# Neural-network predictions (not calculations)

When TlAlS2 (space group I-42d, No. 122) is calculated with ML-HSE06+D3, the static dielectric constant is 20.4. When the interface between PdCu3 and GaP(100) is calculated with ML-r2SCAN with HSE06 band edges (remark: this method failed a lab check), the electron barrier is 1.26 eV. When a neutral vanadium vacancy in Na7Ni5V6O24 (space group P-1, No. 2) (V-rich) is calculated with ML-r2SCAN+U, the formation energy is 10.29 eV. We ran ML-BEEF-vdW, on RPBE's structures on Zr11Ta2AlC9 (210) (space group Pm-3m, No. 221) and found that its adsorption energy of O by BEEF-vdW is -3.00 eV.